Calculated results with some random noise added

Within approximate r2SCAN, interstitial iron diffusion in rutile titania [P42/mnm, #136] (charge state +3, unpaired electrons: 3) (remark: The test that the top is a first-order saddle didn't settle; If the spin changes on the way, to 5 unpaired electrons, the barrier in r2SCAN could be as low as 0.20 eV; In HSE06 the form with 5 unpaired electrons is 0.30 eV lower, and its own barrier is 0.24 eV) is found to have a migration energy along [0 0 1] of 0.47 eV.
Within approximate r2SCAN, interstitial sulfur diffusion in rhombohedral LAO [R-3c, #167] (charge state +2) is found to have a migration energy along [1 2 -1] of 1.65 eV.
Interstitial oxygen diffusion in rock-salt tantalum monocarbide [Fm-3m, #225] was studied in approximate r2SCAN, where its ΔE_m for 3D migration equals 1.26 eV.
Interstitial hafnium diffusion in monoclinic zirconium dioxide [P21/c, #14] (charge state +4) was studied in approximate r2SCAN, where its migration energy along [1 0 0] equals 2.33 eV.